Estimated by a model fitted to DFT

TlBiS$_{2}$(0001) [R$\bar{3}$m]/MoO$_{3}$(100) [Pnma] stack by ML-predicted r2SCAN+rVV10 => work per unit area to separate the interface into two free surfaces 0.38 J/m²
Pm-3m CoGa(110) on P63/mmc Ti(10-10) by ML-predicted r2SCAN+rVV10 => work per unit area to separate the interface into two free surfaces 4.33 J/m²
MnPt(110) [P4/mmm]/Bi$_{2}$O$_{2}$Se(101) [I4/mmm] stack by ML-predicted r2SCAN+rVV10 (remark: this method failed a lab check: work of separation) => work per unit area to separate the interface into two free surfaces 1.44 J/m²
Ti$_{6}$Ge$_{5}$(010) [Ibam]/AuZn(110) [Pm$\bar{3}$m] stack by ML-predicted r2SCAN+rVV10 => work per unit area to separate the interface into two free surfaces 2.52 J/m²